ML-r²SCAN predicts that the interchange of one Ni atom and one Ga atom in Li10GaCu4Ni5 intermetallic [#164] (charge: 0) has a formation energy of a close antisite pair of 0.3 eV.
ML-HSE06 gives a (10-2) slab of RhBF6 [#14] (from the bulk band edges) an ionization potential (IP) of 10.0 eV.